| Crystal | Symmetry | Theory | Shear modulus μ [GPa] |
|---|---|---|---|
| LaYSe2 | R3m | ML-DFT-r2SCAN | 40.2 |